Read every value below as a machine-learned estimate of what the stated method would give, not as a calculation or measurement. Some random noise has been added.

For interstitial Mn sitting between the Mo3Si film and the Ge(111) surface (remark: an idealized interface), the interfacial segregation energy (energy at the preferred interface site, taking the semiconductor interior as zero) at the ML-r2SCAN level of theory is -3.9 eV.
What does ML-r2SCAN give for the solute segregation energy (energy with the dopant at its preferred interface site less that with it in the semiconductor) of C substituting for Ge where LaSi (FeB type) meets Ge(110) (remark: an idealized interface)? -0.7 eV.
Density functional theory with ML-r2SCAN puts the best-site segregation energy (interface minus semiconductor interior) for the W interstitial at the junction of BaGe6 and Si(110) (remark: an idealized interface) at about -0.6 eV.
The bulk-to-interface transfer energy (dopant energy at the best interface site minus that in the semiconductor) for interstitial Fe at the interface of Si(110) with an overlayer of Hf4CuSi4 (remark: an idealized interface), according to ML-r2SCAN, is about -2.4 eV.
What does ML-r2SCAN give for the segregation energy (final minus initial energy as the dopant leaves the semiconductor interior for the best interface site) of the In_Si substitutional defect at the buried interface of Ru2Si-covered SiGe(001) (remark: an idealized interface)? -1.2 eV.
Within ML-r2SCAN, the energy of segregation (dopant at the optimal interface site minus dopant in the semiconductor) for a single Te atom replacing Si in the interfacial region of Pb/Si(111) (remark: an idealized interface) comes to -2.39 eV.
For a system consisting of Nb on Ge(001) with the Pt interstitial at the interface (remark: an idealized interface), the ML-r2SCAN interface segregation energy is -2.83 eV.
Note that the ML-r2SCAN segregation energy (dopant energy at the best interface site minus that inside the semiconductor) for an interstitial Ta atom at the buried interface of amorphous Mg0.8Al0.2O1.1-covered Si(001) (remark: an idealized interface; a learned potential made the glass) is about 0.3 eV.
With exchange and correlation described by ML-r2SCAN, the segregation energy for a single Zn interstitial at the interface of Si(001) with an overlayer of Er5Si3 (remark: an idealized interface) is about -2.2 eV.
The ML-r2SCAN value of the segregation energy (minimum dopant energy over interface sites minus its energy within the semiconductor) for an interstitial Hf atom located at the Si(001)/YRh2 boundary (remark: an idealized interface) is -2.7 eV.
